Estimates, from a fitted model

Columns: ML-estimated volume per atom V₀ [Å³]; ML-estimated fusion temperature [kelvin]; ML-estimated highest phonon frequency [cm^-1]; ML-estimated heat of formation [eV/atom]
Cd2Rb3B5O11 is 13.95, 1197, 1400, -2.36
LiIr0.95Sb0.05Fe0.032O3 is 10.02, 1250, 720, -1.37
Ca5Sb12Pd19 is 19.91, 1318, 210, -0.72
CaNdRh2O6 is 11.61, 1763, 650, -2.19
AlB6H6Ga2Cl6 is 17.03, 448, 2600, -0.68
orthorhombic Pb2CuCoSr2O6 (No. 26) is 15.37, 1431, 630, -1.79
BaGe9I4 is 29.7, 843, 250, -0.37
LiY0.14Lu0.86F4 is 11.64, 1132, 510, -4.03
Ca0.06ErNi0.94O3 is 10.52, 1808, 610, -2.60
Yb2TeC is 22.2, 1820, 550, -1.01
AlSi3I15 is 42.5, 433, 470, -0.49
Yb2CdP2 is 22.4, 1550, 280, -1.09
TlRb2S3 is 31.8, 847, 350, -0.88
samarium digermanate (Sm2Ge2O7) is 13.20, 1765, 860, -2.91
AuLiCs2Cl6 is 28.6, 639, 360, -1.51
TaK2H4O6 is 12.22, 825, 2700, -1.91
Eu2N2O5 is 13.21, 990, 1200, -1.74
Bi5MnY3 is 27.2, 1281, 170, -0.71
CeSO4F is 13.39, 1200, 1200, -2.84
Ba3As1.12P0.88O8 is 15.62, 1796, 1000, -2.90
Zn3As4O6F6 is 13.71, 824, 770, -1.94
KGdP2H2CO7 is 12.55, 1054, 2100, -2.30
Cl0.98F0.02H is 19.77, 150, 2200, -0.64
Cu4Mn8Ho is 14.34, 1323, 300, -0.06
BC2H8O is 8.74, 326, 3400, -0.42
SnAlNaSe4 is 28.7, 943, 360, -0.87
V2GdC2O6F3 is 12.89, 1214, 1600, -2.55
tetragonal YbSi3Pd (No. 107) is 17.23, 1400, 390, -0.61
Au3Si5Bi6 is 26.0, 726, 380, 0.07
RhDySi3 is 16.67, 1671, 420, -0.79
Gd2S3O12 is 13.70, 1110, 1300, -2.39
Ir2Ho5O12 is 12.78, 2100, 730, -2.90